Learned estimates of DFT results (not calculations)

When Pd5AlP (P4/mmm, tetragonal) is calculated with ML-r²SCAN, the D(EF) with spin-orbit interaction is 0.148 per eV per atom.
When Ac2Si3Se8 (P21) is calculated with ML-HSE06+D3, the magnetization M is 0.000 μB/atom.